Properties predicted by machine learning

Formula; Symmetry; Case; Theory; Activation energy for migration [eV]
Sr4Ta4V2Bi4O25; Pmm2; Sr migration by the vacancy mechanism, charge: 2, path: the easiest; ML-HSE06 on a learned potential's paths; 2.9
La3Ir2; R-3; La migration by the interstitial mechanism, path: the easiest; ML-r2SCAN on a learned potential's paths; 0.5